All values below are estimates from a machine-learned model of what the named method would give, not calculations or measurements. Some random noise has been added.

The film-substrate work of separation (including relaxation, with the impurity remaining on the surface where it is more stable) for the Cd(0001)/B-ended HfB2(0001) (aluminium diboride structure) junction incorporating 9.8 atoms/nm² of C (remark: not checked against measurements), according to estimated r2SCAN, is 0.6 J/m2.
The predicted binding energy (neutral pair relative to its separate neutral parts, positive if bound) for the Fe_i defect directly beside substitutional Ba on the Ge site in SiGe, using estimated HSE06, is 2.5 eV.
For the neutral binding energy (referenced to the two isolated neutral defects, positive if pairing is favoured) for silicon containing the Ge-on-Si substitution and Ni on the Si sublattice as nearest neighbours, the estimated HSE06 value is -0.3 eV.
Based on estimated HSE06, the binding energy for the 1NN complex of a single Co atom replacing Ga with an extra vanadium atom between lattice sites in InGaAs2 (P-4m2) (remark: all defects neutral) is estimated at about 1.5 eV.
System: the F interstitial paired with the vanadium interstitial at nearest-neighbour distance in GaN; functional: estimated HSE06; binding energy (energy released when two neutral defects form a neutral pair): 3.6 eV.
